{"formula": "monoclinic SbAlY2S6", "sg": "P2_1/m", "case": "at T = 300 K", "xc": "ML-DFT-r2SCAN", "heat capacity weighted anharmonic linewidth percent of frequency": 2.30}